Machine-learning estimates, not calculations

TaTe<sub>4</sub> (100) with a Co<sub>2</sub>B (110) overlayer by ML-r2SCAN+rVV10 -> work of separation 2.5 J m⁻²
Fm-3m ScB12(110) on Cmcm BaPd(111) by ML-r2SCAN+rVV10 -> work of separation 2.4 J m⁻²
Y<sub>3</sub>TaO<sub>7</sub> (100) with a Cu (100) overlayer by ML-r2SCAN+rVV10 (remark: this method failed a lab check: work of separation) -> work of separation 0.8 J m⁻²
AgScO<sub>2</sub> (01-12) with a Li<sub>2</sub>Se (110) overlayer by ML-r2SCAN+rVV10 -> work of separation 0.6 J m⁻²
Y<sub>3</sub>Ge<sub>5</sub> (011) with a Co<sub>2</sub>FeAl (100) overlayer by ML-r2SCAN+rVV10 -> work of separation 3.8 J m⁻²
AlSb (111)A with an Au (100) overlayer by ML-r2SCAN+rVV10 (remark: this method failed a lab check: work of separation) -> work of separation 1.8 J m⁻²
ThO<sub>2</sub> (110) with a Hf<sub>3</sub>AlN (010) overlayer by ML-r2SCAN+rVV10 (remark: this method failed a lab check: work of separation) -> work of separation 1.7 J m⁻²
R-3m PdCoO2(0001) on F-43m CdS(111)B by ML-r2SCAN+rVV10 (remark: this method failed a lab check: work of separation) -> work of separation 2.7 J m⁻²
Fm-3m TiN(100) on I4/mmm BaO2(001) by ML-r2SCAN+rVV10 (remark: this method failed a lab check: work of separation) -> work of separation 1.5 J m⁻²
BaGeO<sub>3</sub> (001) with a PbTe (100) overlayer by ML-r2SCAN+rVV10 -> work of separation 0.6 J m⁻²
TiSi (110) with a Ti<sub>2</sub>AlN (0001) overlayer by ML-r2SCAN+rVV10 -> work of separation 3.9 J m⁻²
Ir (111) on LaPO<sub>4</sub> (010) by ML-r2SCAN+rVV10 (remark: this method failed a lab check: a work of adhesion's change between two substrates) -> work of separation 0.7 J m⁻²